These calculated values have been blurred a little, so none is exact

monoclinic HfO2 (space group P21/c), La on the Hf site next to Mg at a Hf site | approximate HSE06 (remark: the host may rearrange around La_Hf–Mg_Hf(0)) | neutral-state association energy: 1.04 eV
wurtzite AlN, Zn on Al's site next to a vacancy of N | approximate HSE06 | position of the -1/-2 level above the VBM: 4.94 eV
wurtzite GaN, Be on Ga's site next to interstitial Li | approximate HSE06 | binding energy (positive if they attract) (Be_Ga(-1) + Li_i(+1) → Be_Ga–Li_i(0)): 0.78 eV
zinc-blende GaAs (space group F-43m), nearest-neighbour pair of Zn on the Ga sublattice and a vacancy left by a missing As atom | approximate HSE06 (remark: v_As can rearrange into a lower defect) | binding energy for E_F pinned at mid-gap: 0.69 eV
zircon (ZrSiO4), P in place of one Si atom | approximate HSE06 (remark: some electrons of P_Si(-3) may be the host's own) | depth of the -1/-3 level below the CBM: 0.15 eV
zinc-blende SiGe, substitutional B on the Ge site adjacent to one B atom in place of a host Si atom, an ordered alloy | approximate HSE06 (remark: at or just beyond a band edge in HSE06) | energy of the 0/-2 transition below the conduction band bottom: 1.08 eV
zinc-blende InP (space group F-43m), Se on P's site next to Zn on In's site | approximate HSE06 | complex binding energy, Se_P(+1) + Zn_In(-1) → Se_P–Zn_In(0): 0.23 eV
fluorite CaF2, +2 state of Pd on interstitial sites, unpaired electrons: 2 | approximate HSE06 (remark: r2SCAN's barrier changed by -0.37 eV from the smaller supercell to the larger, so it may not be converged in the cell's size) | migration barrier (in all three dimensions): 2.28 eV
cubic Y2O3 (space group Ia-3), interstitial O atom with substitutional F on the O site as its nearest neighbour | approximate HSE06 (remark: the host may rearrange around F_O–O_i(+2); the host may rearrange around F_O–O_i(+1)) | transition level above valence band (+2/+1): 0.62 eV
hexagonal La2O3 (space group P-3m1), F_O-V_La complex | approximate HSE06 (remark: the host may rearrange around F_O–v_La(+1); F_O–v_La can rearrange into a lower defect; the host may rearrange around v_La(0)) | binding energy (attraction positive) for F_O(+1) + v_La(0) → F_O–v_La(+1): 0.28 eV
hcp Co, F interstitial | approximate r2SCAN | migration energy (in all three dimensions): 0.46 eV
c-BN, V_B vacancy beside Be at a B site | approximate HSE06 (remark: Be_B–v_B can rearrange into a lower defect) | charge-conserving binding energy for Be_B(-1) + v_B(0) → Be_B–v_B(-1): -0.25 eV
4H-SiC, F-on-C substitution in the first coordination shell of one F atom in an interstitial position | approximate HSE06 | energy lowering upon pairing, F_C(+2) + F_i(-1) → F_C–F_i(+1): 3.85 eV
rutile SnO2, complex of Ta on the Sn site and a vacancy on the Sn site | approximate HSE06 (remark: the host may rearrange around Ta_Sn–v_Sn(0); Ta_Sn–v_Sn can rearrange into a lower defect; v_Sn(0) can rearrange into a lower defect; the host may rearrange around v_Sn(0); v_Sn can rearrange into a lower defect) | binding energy with pair and constituents neutral: 2.44 eV
rutile GeO2, interstitially diffusing Mn carrying total charge +1, unpaired electrons: 4 | approximate r2SCAN (remark: At the lowest form or the saddle a carrier is only weakly bound, and spreads over much of the supercell) | hopping barrier for long-range diffusion (along [0 0 1]): 1.34 eV
α-Al2O3, Ca on Al's site next to interstitial Cu | approximate HSE06 (remark: the host may rearrange around Ca_Al–Cu_i(-2); the host may rearrange around Cu_i(-1)) | binding energy (positive if they attract) (Ca_Al(-1) + Cu_i(-1) → Ca_Al–Cu_i(-2)): 0.17 eV